Estimated by a model fitted to DFT

Crystal; Method; Remark; Result
Cc Cu2SnS3(010) on Pa-3 SrN2O6(110); ML-r²SCAN+rVV10; -; work of interfacial separation 0.43 J m⁻²
I4/mmm SrGa4(101) on P-3m1 Ti2O(10-10); ML-r²SCAN+rVV10; -; work of interfacial separation 3.36 J m⁻²
P41212 Ti5Si4(001) on Pnma PbCl2(100); ML-r²SCAN+rVV10; this method failed a lab check: work of separation; work of interfacial separation 1.57 J m⁻²
K(110) on a C(110) (diamond structure) substrate; ML-r²SCAN+rVV10; this method failed its lab check; work of separation (WoS) 1.35 J m⁻²
P63/mmc Ti2AlN(10-10) on Cmcm BaZnOS(110); ML-r²SCAN+rVV10; this method failed a lab check: work of separation; work of interfacial separation 1.88 J m⁻²
Pm-3m LaSn3(111) on a Pnma PdSi(011) substrate; ML-r²SCAN+rVV10; -; work of interfacial separation 1.82 J m⁻²
Al(111) on a SnO(001) (litharge structure) substrate; ML-r²SCAN+rVV10; this method failed a lab check: a work of adhesion's change between two substrates; work of separation (WoS) 0.54 J m⁻²
Pm-3m VIr3(111) on P6/mmm La10Si8O3(10-10); ML-r²SCAN+rVV10; -; work of interfacial separation 3.39 J m⁻²
Pm-3n V3Sb(100) on Fm-3m ScN(100); ML-r²SCAN+rVV10; this method failed a lab check: work of separation; work of interfacial separation 2.14 J m⁻²
Pm-3n V3Ge(110) on a P213 OsSi(110) substrate; ML-r²SCAN+rVV10; this method failed a lab check: work of separation; work of interfacial separation 5.87 J m⁻²
Fm-3m PbF2(111) on a P4/mbm KAlF4(001) substrate; ML-r²SCAN+rVV10; -; work of interfacial separation 0.19 J m⁻²
Pm-3m ScAl3(100) on a Fm-3m Al(111) substrate; ML-r²SCAN+rVV10; -; work of interfacial separation 1.97 J m⁻²
Pm-3m TmAu(110) on a R-3m NaYS2(10-11) substrate; ML-r²SCAN+rVV10; this method failed a lab check: work of separation; work of interfacial separation 1.04 J m⁻²
Fm-3m HgF2(111) on a Fddd Ag2SO4(001) substrate; ML-r²SCAN+rVV10; -; work of interfacial separation 0.68 J m⁻²
P6/mmm ScB2(10-11) on a P6/mmm La10Si8O3(10-10) substrate; ML-r²SCAN+rVV10; -; work of interfacial separation 2.24 J m⁻²
P63/mcm Hf5Ge3(10-10) on an I41/amd Sn(110) substrate; ML-r²SCAN+rVV10; -; work of interfacial separation 2.72 J m⁻²